Crystal & Symmetry & Functional & Long-wavelength refractive index \\
\hline
RbUTeSb & R3m & ML-r²SCAN+rVV10 shifted to the HSE06 gap & 2.96 \\
Ce$_9$Te$_2$Se$_4$F$_{15}$ & P4mm, no. 99 & ML-r²SCAN+U shifted to the HSE06 gap & 2.09 \\
Na2CoIO6 & P21/c & ML-r²SCAN shifted to the HSE06 gap & 2.11 \\
MgScGaCuO$_6$ & I$\bar{4}$2d, no. 122 & ML-r²SCAN shifted to the HSE06 gap & 2.68 \\
Rb$_2$NiAs$_2$ & Cmcm, no. 63 & ML-r²SCAN+rVV10 shifted to the HSE06 gap & 2.73 \\
Sr4Cd2Ge3O11(SO4) & P21 & ML-r²SCAN shifted to the HSE06 gap + SOC & 1.74 \\
NiSi$_3$O$_8$ & R$\bar{3}$m, no. 166 & ML-r²SCAN+U+rVV10 shifted to the HSE06 gap & 1.94 \\
NaSc3Tl7Pb3Br5Cl18 & P-1 & ML-r²SCAN+rVV10 shifted to the HSE06 gap & 2.00 \\
calcium orthogermanate & Fddd, no. 70 & ML-r²SCAN shifted to the HSE06 gap & 1.74 \\
C$_3$H$_{12}$Na$_2$N$_6$O$_7$S & C2/c, no. 15 & ML-r²SCAN+rVV10 shifted to the HSE06 gap & 1.571 \\
LaTiVO$_6$ & Pna2$_1$, no. 33 & ML-r²SCAN shifted to the HSE06 gap & 2.30 \\
VCoHgAuF12 & P-3m1 & ML-r²SCAN shifted to the HSE06 gap & 1.81 \\
CeZrN$_3$H & P3m1, no. 156 & ML-r²SCAN shifted to the HSE06 gap & 2.90 \\
Rb$_2$CaMgSnF$_9$ & P312, no. 149 & ML-r²SCAN shifted to the HSE06 gap & 1.457 \\
Sr$_2$MnPbO$_6$ & P4/mmm, no. 123 & ML-r²SCAN+U shifted to the HSE06 gap & 2.52 \\
Al$_2$SeS$_2$ & I4$_1$md, no. 109 & ML-r²SCAN+rVV10 shifted to the HSE06 gap & 2.15 \\
Rb$_4$MgCr$_3$Cl$_{12}$ & Im$\bar{3}$, no. 204 & ML-r²SCAN shifted to the HSE06 gap + SOC & 1.73 \\
Rb2BaNiF6 & Fm-3m & ML-r²SCAN+U shifted to the HSE06 gap & 1.480 \\
CaZnCo2F8 & Cmmm & ML-r²SCAN+U shifted to the HSE06 gap & 1.495 \\
chromium(II) chloride & Cmc2$_1$, no. 36 & ML-r²SCAN+U+rVV10 shifted to the HSE06 gap & 1.85 \\
K$_2$BiBr$_5$ & P4/mmm, no. 123 & ML-r²SCAN+rVV10 shifted to the HSE06 gap & 1.98 \\
Hf$_2$Pd$_2$InAs & I$\bar{4}$2d, no. 122 & ML-r²SCAN shifted to the HSE06 gap & 4.38 \\
Ca$_2$PdWO$_6$ & Cc, no. 9 & ML-r²SCAN shifted to the HSE06 gap & 2.21 \\
FrAg(NO2)2 & Fdd2 & ML-r²SCAN shifted to the HSE06 gap & 1.73 \\
Rb9Cd4Hg2Br6Cl15 & Amm2 & ML-r²SCAN+rVV10 shifted to the HSE06 gap & 1.76 \\
C$_{18}$H$_{22}$Cl$_2$N$_2$O$_7$ & C2, no. 5 & ML-r²SCAN+rVV10 shifted to the HSE06 gap & 1.69 \\
cubic magnesium hexafluorozirconate & - & ML-r²SCAN shifted to the HSE06 gap & 1.391 \\
Au3FeBi2O9 & C2/m & ML-r²SCAN+U shifted to the HSE06 gap & 2.66 \\
BaYb$_2$O$_4$ & Pnma, no. 62 & ML-r²SCAN shifted to the HSE06 gap & 1.87 \\
Cs$_2$TaFe$_2$SbO$_{12}$ & P312, no. 149 & ML-r²SCAN+U shifted to the HSE06 gap & 2.01 \\
thallium lead iodide & Pm$\bar{3}$m, no. 221 & ML-r²SCAN shifted to the HSE06 gap + SOC & 2.65 \\
TlGa2Co2F12 & Cm & ML-r²SCAN+U shifted to the HSE06 gap & 1.542 \\